Surrogate-model predictions

cubic PrB6(111) on a cubic K2SiF6(111) substrate | ML-r2SCAN+rVV10 (remark: this method failed a lab check: work of separation) | work of separation: 0.4 J/m²
rhombohedral GeSb2Te4(0001) on a monoclinic HfS3(001) substrate | ML-r2SCAN+rVV10 | work of separation: 0.3 J/m²
tetragonal AlGaAs2(100) [zincblende (110)] on a cubic Si(110) substrate | ML-r2SCAN+rVV10 | work of separation: 2.6 J/m²
cubic LaSb(100) on a cubic RhSi(100) substrate | ML-r2SCAN+rVV10 | work of separation: 2.1 J/m²
tetragonal PbClF(001) on a TiSi2-type RuAl2(001) substrate | ML-r2SCAN+rVV10 | work of separation: 0.5 J/m²
cubic BaNbO3(100) on a hexagonal Ta4AlC3(0001) substrate | ML-r2SCAN+rVV10 | work of separation: 2.6 J/m²
cubic Nb3Sn(100) on a HfO2(010) (Pbca) substrate | ML-r2SCAN+rVV10 (remark: this method failed a lab check: work of separation) | work of separation: 2.2 J/m²
tetragonal MnIr(101) on a rhombohedral Y2C(0001) substrate | ML-r2SCAN+rVV10 | work of separation: 3.1 J/m²
β-W(110) on a cubic Laves phase YNi2(110) substrate | ML-r2SCAN+rVV10 | work of separation: 5 J/m²
orthorhombic VB(010) on a L21 Co2MnAl(110) substrate | ML-r2SCAN+rVV10 | work of separation: 5 J/m²
PbFCl-type LaSF(001) on a tetragonal InGaSb2(001) [zincblende (100)] substrate | ML-r2SCAN+rVV10 | work of separation: 0.4 J/m²
cubic LaPb3(100) on a tetragonal PtS(101) substrate | ML-r2SCAN+rVV10 (remark: this method failed a lab check: work of separation) | work of separation: 2.1 J/m²
I4/mmm In(001) on F-43m InAs(100) | ML-r2SCAN+rVV10 (remark: this method failed a lab check: work of separation) | work of separation: 1 J/m²
Fd-3m MgCu2(111) on Fm-3m Pt(111) | ML-r2SCAN+rVV10 | work of separation: 4.4 J/m²
orthorhombic IrGe(011) on an orthorhombic Ta3S2(010) substrate | ML-r2SCAN+rVV10 | work of separation: 0.8 J/m²
rhombohedral Y2C(0001) on an orthorhombic Ba2ZnAs2(110) substrate | ML-r2SCAN+rVV10 (remark: this method failed a lab check: work of separation) | work of separation: 0.9 J/m²